Surrogate-model predictions

Task: estimate the surrogate HSE06 result for a complex of substitutional Ag on the Si sublattice and a Si_i interstitial in Si-I.
Answer: fixed-charge binding energy for Ag_Si(0) + Si_i(+1) → Ag_Si–Si_i(+1) 3.14 eV

Task: estimate the ML-HSE06 result for Sn on Hf's site next to interstitial Cr in monoclinic HfO2.
Answer: binding energy for E_F pinned at mid-gap 0.25 eV

Task: estimate the estimated HSE06 result for a Cl_O substitution next to a missing tin atom in rutile SnO2 in P42/mnm.
Answer: Fermi-level-dependent binding energy at the conduction band's bottom 3.44 eV

Task: estimate the ML-predicted HSE06 result for substitutional Ge on the In site adjacent to one Te atom in place of a host O atom in bixbyite In2O3.
Answer: stabilization energy of the pair in Ge_In(+1) + Te_O(+6) → Ge_In–Te_O(+7) -1.09 eV